Neural-network predictions for possibly hypothetical materials.

ML-r2SCAN+rVV10 with HSE06 band edges predicts that a cadmium antisite on the antimony site (Cd_Sb) in BeCdSb4Sn2 [I-4] (remark: further charges may be stable) has a transition level ε(+1/0) measured from the VBM of 0.14 eV.

ML-r2SCAN with HSE06 band edges predicts that chlorine at the oxygen position (Cl_O) in Lu2O4 [C2/m] (remark: further charges may be stable) has a transition level ε(+1/0) measured from the VBM of 2.26 eV.

ML-r2SCAN with HSE06 band edges gives Se on Bi's site in NaBiSe2 [Cc] (remark: further charges may be stable) a transition level ε(+1/0) measured from the VBM of 0.60 eV.

ML-HSE06 gives cobalt at the magnesium position (Co_Mg) in Ba2BiMgSb [Cmc2_1] (remark: further charges may be stable) a transition level ε(+1/0) measured from the VBM of 0.01 eV.